# Learned estimates of DFT results for materials that may not exist (not first-principles results)

Calculations on Cu3O4 (space group #141) (at 300 K) with ML-r²SCAN+U yield a median speed (heat carriers) of 3.27 km/s.
Calculations on PtY2(AsO4)2 (space group P-1) (at 300 K) with ML-r²SCAN+U yield a median speed (heat carriers) of 2.44 km/s.
Calculations on Mg2AsN3 (space group #36) (at 300 K) with ML-DFT-r2SCAN yield a median speed (heat carriers) of 4.46 km/s.
Calculations on Sr4Cu2WMoO12 (space group #83) (at 300 K) with ML-DFT-r2SCAN yield a median speed (heat carriers) of 2.60 km/s.
Calculations on Cd4MnTe5 (space group #82) (at 300 K) with ML-r²SCAN+rVV10 yield a median speed (heat carriers) of 1.65 km/s.
Calculations on Gd3LiO6 (space group P-1) (at 300 K) with ML-DFT-r2SCAN yield a median speed (heat carriers) of 2.70 km/s.
With ML-DFT-r2SCAN, we obtain for Al4As2Se3 (space group #9) (at 300 K) a median speed (heat carriers) of 2.37 km/s.
Calculations on K9Ni12O2F22 (space group #81) (at 300 K) with ML-r²SCAN+U yield a median speed (heat carriers) of 2.38 km/s.
With ML-r²SCAN+rVV10, we obtain for RbTmCdSe3 (space group #63) (at 300 K) a median speed (heat carriers) of 1.49 km/s.
With ML-DFT-r2SCAN, we obtain for La3YTi4S4O10 (space group #115) (at 300 K) a median speed (heat carriers) of 2.96 km/s.
Calculations on Sc14Cd7SiTeSe28 (space group #2) (at 300 K) with ML-DFT-r2SCAN yield a median speed (heat carriers) of 2.01 km/s.
With ML-DFT-r2SCAN, we obtain for MgFeCr4Se8 (space group F-43m) (at 300 K) a median speed (heat carriers) of 2.34 km/s.